Within ML-HSE06 + spin-orbit coupling, In0.5Al0.3125Ga0.1875As/Zn0.25Mg0.75S on ZnS(001) (remark: this method failed a lab check) is found to have a conduction band step from In0.5Al0.3125Ga0.1875As to Zn0.25Mg0.75S of 0.52 eV.
Within ML-HSE06 + spin-orbit coupling, MgTe/MgS0.0625Te0.9375 on CdTe(001) (remark: this method failed a lab check) is found to have a conduction band step from MgTe to MgS0.0625Te0.9375 of -0.11 eV.
the interface of GaSb with In0.25Al0.6875Ga0.0625As on GaAs(001) was studied in ML-HSE06 + spin-orbit coupling (remark: this method failed a lab check), where its conduction band step from GaSb to In0.25Al0.6875Ga0.0625As equals 0.05 eV.
the interface of GaSb with In0.1875Al0.8125As0.5625Sb0.4375 on GaSb(110) was studied in ML-HSE06 + spin-orbit coupling (remark: this method failed a lab check), where its conduction band step from GaSb to In0.1875Al0.8125As0.5625Sb0.4375 equals 0.13 eV.
Within ML-HSE06 + spin-orbit coupling, the interface of Ga0.625In0.375As with ZnTe0.0625Se0.9375 on In0.5625Al0.4375P(001) (remark: this method failed a lab check) is found to have a conduction band step from In0.375Ga0.625As to ZnSe0.9375Te0.0625 of 0.50 eV.
Within ML-HSE06 + spin-orbit coupling, the interface of Ga0.5625Al0.4375N with In0.0625Al0.1875Ga0.75N on Al0.1875Ga0.8125N(10−10) (remark: this method failed a lab check) is found to have a conduction band step from Al0.4375Ga0.5625N to In0.0625Al0.1875Ga0.75N of -0.43 eV.
Within ML-HSE06 + spin-orbit coupling, Al0.9375Ga0.0625Sb/Mg0.4375Zn0.5625S0.4375Se0.4375Te0.125 on InP0.9375Sb0.0625(001) (remark: this method failed a lab check) is found to have a conduction band step from Al0.9375Ga0.0625Sb to Mg0.4375Zn0.5625S0.4375Se0.4375Te0.125 of -0.32 eV.
Within ML-HSE06 + spin-orbit coupling, the interface of Ge0.15625Si0.84375 with Sn on Si(001) (remark: this method failed a lab check) is found to have a conduction band step from Si0.84375Ge0.15625 to Sn of 0.13 eV.
the interface of GaSb with In0.75Al0.0625Ga0.1875As on GaSb(110) was studied in ML-HSE06 + spin-orbit coupling (remark: this method failed a lab check), where its conduction band step from GaSb to In0.75Al0.0625Ga0.1875As equals -0.95 eV.
Al0.875Ga0.125As0.5625P0.4375/Al0.125Ga0.875As on GaAs(110) was studied in ML-HSE06 + spin-orbit coupling (remark: this method failed a lab check), where its conduction band step from Al0.875Ga0.125As0.5625P0.4375 to Al0.125Ga0.875As equals 0.04 eV.
Within ML-HSE06 + spin-orbit coupling, the interface of Zn0.875Mg0.125O with Ga0.5625Al0.4375N on Cd0.25Zn0.75O(0001) (remark: this method failed a lab check) is found to have a conduction band step from Mg0.125Zn0.875O to Al0.4375Ga0.5625N of 0.58 eV.
the interface of Hg0.3125Zn0.375Cd0.3125Se with Cd0.8125Hg0.1875Se on InP(110) was studied in ML-HSE06 + spin-orbit coupling (remark: this method failed a lab check), where its conduction band step from Hg0.3125Zn0.375Cd0.3125Se to Hg0.1875Cd0.8125Se equals -0.01 eV.
the interface of GaSb0.6875As0.3125 with Ga0.5In0.5Sb on In0.875Al0.125P(110) was studied in ML-HSE06 + spin-orbit coupling (remark: this method failed a lab check), where its conduction band step from GaAs0.3125Sb0.6875 to In0.5Ga0.5Sb equals -0.24 eV.
the interface of GaSb0.625As0.375 with In0.375Al0.625P0.125Sb0.875 on InAs(110) was studied in ML-HSE06 + spin-orbit coupling (remark: this method failed a lab check), where its conduction band step from GaAs0.375Sb0.625 to In0.375Al0.625P0.125Sb0.875 equals 0.81 eV.
Within ML-HSE06 + spin-orbit coupling, Zn0.6875Mg0.3125S0.4375Se0.5625/In0.1875Al0.4375Ga0.375P on GaAs0.1875P0.8125(001) (remark: this method failed a lab check) is found to have a conduction band step from Zn0.6875Mg0.3125S0.4375Se0.5625 to In0.1875Al0.4375Ga0.375P of -0.09 eV.
the interface of In0.125Al0.75Ga0.125N with AlN on Al0.1875Ga0.8125N(0001) was studied in ML-HSE06 + spin-orbit coupling (remark: this method failed a lab check), where its conduction band step from In0.125Al0.75Ga0.125N to AlN equals 0.95 eV.
the interface of GaSb0.3125As0.6875 with Ga0.1875Al0.8125P on GaAs(001) was studied in ML-HSE06 + spin-orbit coupling (remark: this method failed a lab check), where its conduction band step from GaAs0.6875Sb0.3125 to Al0.8125Ga0.1875P equals -0.32 eV.
Within ML-HSE06 + spin-orbit coupling, the interface of Ga0.25In0.75As with In0.5Al0.1875Ga0.3125As on InP(110) (remark: this method failed a lab check) is found to have a conduction band step from In0.75Ga0.25As to In0.5Al0.1875Ga0.3125As of 0.24 eV.
Within ML-HSE06 + spin-orbit coupling, Al0.3125Ga0.6875As/AlAs0.875Sb0.125 on InP(001) (remark: this method failed a lab check) is found to have a conduction band step from Al0.3125Ga0.6875As to AlAs0.875Sb0.125 of 0.14 eV.
Within ML-HSE06 + spin-orbit coupling, the interface of Ga0.375Al0.625N with In0.1875Al0.6875Ga0.125N on GaN(0001) (remark: this method failed a lab check) is found to have a conduction band step from Al0.625Ga0.375N to In0.1875Al0.6875Ga0.125N of -0.53 eV.
the interface of GaP0.0625As0.9375 with Ga0.8125In0.1875As on InP(001) was studied in ML-HSE06 + spin-orbit coupling (remark: this method failed a lab check), where its conduction band step from GaAs0.9375P0.0625 to In0.1875Ga0.8125As equals -0.15 eV.
the interface of In0.1875Al0.6875Ga0.125As with In0.5Al0.5As0.625P0.375 on GaAs(001) was studied in ML-HSE06 + spin-orbit coupling (remark: this method failed a lab check), where its conduction band step from In0.1875Al0.6875Ga0.125As to In0.5Al0.5As0.625P0.375 equals -0.02 eV.
Within ML-HSE06 + spin-orbit coupling, the interface of GaSb0.4375As0.5625 with Al0.6875In0.3125P on In0.1875Ga0.8125As(001) (remark: this method failed a lab check) is found to have a conduction band step from GaAs0.5625Sb0.4375 to In0.3125Al0.6875P of -0.12 eV.
the interface of Cd0.375Zn0.625Te with Hg0.3125Zn0.4375Cd0.125Mg0.125Te on Al0.75Ga0.25Sb(001) was studied in ML-HSE06 + spin-orbit coupling (remark: this method failed a lab check), where its conduction band step from Zn0.625Cd0.375Te to Hg0.3125Zn0.4375Cd0.125Mg0.125Te equals -0.41 eV.